Surrogate-model predictions

The first-neighbour pair formed by Ti on the Hf sublattice and an extra H atom between lattice sites in monoclinic HfO2 in P21/c was studied in ML-predicted HSE06 (remark: shallow levels aren't counted), where its position of the +1/0 level above the VBM equals 3.36 eV.